Estimated by a model fitted to DFT

Calculations on Fm-3m PbSe(100) on I4/mmm KrF2(101) with ML-r2SCAN+rVV10 yield a work of separation (WoS) of 1.52 J/m^2.

Calculations on Im-3m Ta(110) on Fm-3m Ir(111) with ML-r2SCAN+rVV10 yield a work of separation (WoS) of 6.3 J/m^2.